Machine-learning estimates, not calculations

[surrogate r2SCAN+rVV10] I4/mmm Sr2ZnN2(110) on R-3m LiCoO2(0001): interfacial work of separation = 1.26 J/m^2
[surrogate r2SCAN+rVV10] CsCl-type TiRe(100) deposited on tetragonal Mo2N(001): interfacial work of separation = 6.56 J/m^2
[surrogate r2SCAN+rVV10] tetragonal NbP(103) deposited on hexagonal Ti2InN(10-10): interfacial work of separation = 1.94 J/m^2
[surrogate r2SCAN+rVV10] Pm-3m Sr3SnO(100) on I4/m Hf5Te4(100): interfacial work of separation = 0.72 J/m^2
[surrogate r2SCAN+rVV10] MgCu2-type YPt2(100) deposited on orthorhombic BaAu2P4(001) (remark: this method failed a lab check: work of separation): interfacial work of separation = 2.59 J/m^2
[surrogate r2SCAN+rVV10] cubic LaNi2(111) deposited on cubic TiW(111) [bcc (111)]: interfacial work of separation = 3.01 J/m^2
[surrogate r2SCAN+rVV10] Fm-3m ZrC(100) on R-3m Ti8C5(01-15): interfacial work of separation = 1.93 J/m^2
[surrogate r2SCAN+rVV10] fcc Cu(111) deposited on hexagonal Nb5N6(0001): interfacial work of separation = 2.29 J/m^2
[surrogate r2SCAN+rVV10] cubic GaAs(100) deposited on tetragonal TmOI(001): interfacial work of separation = 0.38 J/m^2
[surrogate r2SCAN+rVV10] hexagonal Mg(0001) deposited on rhombohedral RbSmSe2(10-14) (remark: this method failed a lab check: work of separation): interfacial work of separation = 0.5 J/m^2
[surrogate r2SCAN+rVV10] orthorhombic CrB(021) deposited on cubic ScAl3(111): interfacial work of separation = 4.7 J/m^2
[surrogate r2SCAN+rVV10] Pca21 CoAsS(010) on P4mm BaTiO3(100): interfacial work of separation = 0.74 J/m^2
[surrogate r2SCAN+rVV10] tetragonal Zr2Ni(101) deposited on trigonal Ti6O(0001): interfacial work of separation = 3.8 J/m^2
[surrogate r2SCAN+rVV10] tetragonal Cu2ZnGeSe4(101) deposited on cubic perovskite KTaO3(110): interfacial work of separation = 0.76 J/m^2
[surrogate r2SCAN+rVV10] rhombohedral SrSn2As2(0001) deposited on β-DyH2(111): interfacial work of separation = 0.81 J/m^2
[surrogate r2SCAN+rVV10] cubic CsBr(110) deposited on cubic antiperovskite Na3OCl(110): interfacial work of separation = 0.55 J/m^2
[surrogate r2SCAN+rVV10] P63/mmc NbSe2(0001) on P-3m1 PdTe2(0001): interfacial work of separation = 0.43 J/m^2
[surrogate r2SCAN+rVV10] monoclinic Nb6C5(11-1) deposited on tetragonal TiAl3(001): interfacial work of separation = 3.53 J/m^2
[surrogate r2SCAN+rVV10] tetragonal Sn(110) deposited on cubic ZnSe(100) (remark: this method failed a lab check: work of separation): interfacial work of separation = 0.83 J/m^2
[surrogate r2SCAN+rVV10] L12 ThRh3(110) deposited on orthorhombic SrHfO3(001) (remark: this method failed a lab check: work of separation): interfacial work of separation = 2.29 J/m^2
[surrogate r2SCAN+rVV10] full-Heusler Co2MnAl(100) deposited on orthorhombic PdSe2(001) (remark: this method failed a lab check: work of separation): interfacial work of separation = 2.22 J/m^2
[surrogate r2SCAN+rVV10] orthorhombic SrCO3(101) deposited on cubic Bi4Si3O12(100): interfacial work of separation = 0.62 J/m^2
[surrogate r2SCAN+rVV10] trigonal PtSe2(0001) deposited on rhombohedral NiS(11-20): interfacial work of separation = 0.4 J/m^2
[surrogate r2SCAN+rVV10] orthorhombic Cu3Sn(001) deposited on tetragonal TlInSe2(110) (remark: this method failed a lab check: work of separation): interfacial work of separation = 0.65 J/m^2
[surrogate r2SCAN+rVV10] body-centered cubic Na(111) deposited on WC-type ZrTe(10-11): interfacial work of separation = 0.83 J/m^2
[surrogate r2SCAN+rVV10] Ni(001) on IrO2(110) (rutile structure) (remark: this method has passed no lab check, and failed one on pairs that react): interfacial work of separation = 3.15 J/m^2
[surrogate r2SCAN+rVV10] Zr(0001) deposited on In2O3(01−12) (corundum type) (remark: this method failed a lab check: a work of adhesion's change between two substrates): interfacial work of separation = 4.64 J/m^2
[surrogate r2SCAN+rVV10] hexagonal Ru(10-10) deposited on trigonal MgBe2N2(10-11) (remark: this method failed a lab check: work of separation): interfacial work of separation = 2.06 J/m^2
[surrogate r2SCAN+rVV10] orthorhombic PtGe2(101) deposited on CaF2-type NiSi2(110): interfacial work of separation = 1.96 J/m^2
[surrogate r2SCAN+rVV10] hexagonal close-packed Lu(0001) deposited on cubic BaTe(100) (remark: this method failed a lab check: work of separation): interfacial work of separation = 1.03 J/m^2
[surrogate r2SCAN+rVV10] TaN(10-10) (P-62m) deposited on hexagonal TiB2(0001): interfacial work of separation = 6.14 J/m^2
[surrogate r2SCAN+rVV10] Pm-3m LaMg(100) on Fm-3m ZrB12(100): interfacial work of separation = 3.33 J/m^2